Task: estimate the ML-DFT-r2SCAN result for rhombohedral CuGaO2 (#166).
Answer: average linear thermal expansion coefficient at 300 K 6.9 10⁻⁶/K